# Learned estimates of DFT results for real and hypothetical materials (not first-principles results)

We ran ML-DFT (r2SCAN) on RhPt₂Au₂ (P4/nmm) and found that its longitudinal sound speed is 3.85 km/s.
We ran ML-r2SCAN+rVV10 and r2SCAN on RaCa₂Sn₄O₉ (R3) and found that its mean longitudinal polar phonon is 49.0 meV.
We ran ML-r2SCAN shifted to the HSE06 gap on Ag8TeSe4S2 (Pmn21) and found that its onset of direct absorption at 10 per μm is 1.82 eV.
We ran ML-DFT (r2SCAN) on Ni2Mo2Zn (C2/m) and found that its resistivity times mean free path is 11.4 ×10⁻¹⁶ Ω m².
We ran ML-DFT (r2SCAN) on VPt5 (Cmmm) and found that its elastic constant (C13) is 209 GPa.
We ran ML-r2SCAN+U on MgHfIn(PO4)3 (R3c) and found that its predicted gap slope with log volume is -7.77 eV.
When EuAsO₂Cl (P2₁/m) is calculated with ML-hybrid DFT (HSE06), the predicted least direct gap is 2.33 eV.
When Pb₄FeO₆ (R-3c) is calculated with ML-r2SCAN+U shifted to the HSE06 gap, the refractive index at 589 nm (across c) is 2.78.
When LaGaSe2 (Cm) (at 300 K) is calculated with ML-r2SCAN+rVV10, the median free path (heat carriers) is 29.1 nm.
When Sr3La10Ce4Ir3O32 (P21/c) is calculated with ML-DFT (r2SCAN), the distance to the next conduction band of its spin is 0.00 eV.
When Mg7In7Ir12 (I4/m) is calculated with ML-DFT (r2SCAN), the density is 12.8 g/cm³.
When Sc₃Ta₈BiB₃Pd₂ (P4/mcc) is calculated with ML-DFT (r2SCAN), the Debye temperature is 329 K.